Estimates, from a fitted model

# ML-estimated formation energy [eV/atom]; ML-estimated Young's modulus [gigapascals]; ML-estimated atomic volume [Å³]
Pd2SO4 is -0.98, 47.5, 14.06
AuC3 is 0.54, 89, 14.04
BeSeO4 is -1.54, 67, 12.44
Y$_{3}$Re$_{7}$ is -0.18, 164, 18.42
ZnHN is -0.26, 80, 11.40
K$_{5}$C$_{4}$IO$_{12}$ is -1.73, 33.5, 15.47
Sb$_{3}$AgO$_{8}$ is -1.38, 172, 12.34
BSe2 is -0.22, 22.2, 23.5
ReLiS$_{4}$ is -0.63, 36.8, 20.3
CuHfF6 is -3.20, 47.9, 14.74
P21/c Ba3Ge2O7 is -2.74, 78, 17.46
O$_{3}$F is -0.01, 13.2, 13.98
In$_{2}$Rb$_{9}$As$_{5}$ is -0.53, 20.2, 38.2
Tb$_{5}$Sb$_{3}$ is -1.14, 97, 27.5
PrSbS$_{2}$H$_{2}$ is -0.96, 51, 19.31
monoclinic Te$_{2}$Rh$_{5}$ (C2/c, #15) is -0.20, 145, 16.66
Er$_{2}$Cl$_{3}$ is -2.11, 44.0, 26.4
B$_{4.222}$C$_{0.97}$Ir$_{0.03}$ is -0.12, 443, 7.58
Tc$_{2}$Cd$_{3}$P$_{3}$H$_{12}$Cl$_{17}$ is -0.79, 17.9, 19.21
NdP$_{3}$O$_{6}$ is -2.63, 62, 14.54
Pb$_{0.96}$Sr$_{0.04}$Se is -0.55, 67, 28.9
V$_{8}$Sc is -0.01, 109, 14.90
Y$_{2}$F$_{3}$ is -3.37, 90, 16.68
WLi$_{3}$N$_{3}$ is -0.76, 102, 11.48
NbH is -0.23, 182, 10.17
NiTl$_{2}$O$_{4}$ is -0.94, 107, 12.75
FeNiSn is -0.13, 131, 15.51
Li$_{0.3}$Ag$_{0.7}$Hg is -0.20, 48.3, 18.71
Au$_{7}$Cd$_{16}$Rb$_{6}$ is -0.24, 34.8, 26.9
Sr$_{0.06}$Mg$_{0.94}$O is -3.09, 270, 9.84
CaKCl$_{3}$ is -2.60, 30.7, 28.6
Ti$_{0.96}$Al$_{0.04}$ is -0.06, 120, 17.44